orthorhombic ZnMnZrO4 (No. 74) by ML-r2SCAN+U => second-order elastic constant C11 247 GPa
GdTcHg (P-62m) by ML-DFT (r2SCAN) => second-order elastic constant C11 149 GPa